# Neural-network predictions

When Cs2AgVTe4 (Fddd) is calculated with ML-r2SCAN+rVV10, the CBM effective mass is 2.8 m_0. We ran ML-DFT (r2SCAN) on Zn16SnTe14Pt (C2) and found that its CBM effective mass is 0.60 m_0.